Within ML-DFT (r2SCAN), BaZnIn (No. 194) is found to have a reflectivity (633 nm) of 57.2 %. Mg16Zn12FeAu3 (P1) was studied in ML-DFT (r2SCAN), where its elastic anisotropy (universal index) equals 0.86.